According to ML-r2SCAN, orthorhombic Mo3Fe5 (Amm2, No. 38) has an average interband ε₂ between 800 and 2500 nm of 56.1.
At the ML-r2SCAN level, tetragonal Pd5Pt4Ge4 (I4/m, No. 87) shows an average interband ε₂ between 800 and 2500 nm of 40.5.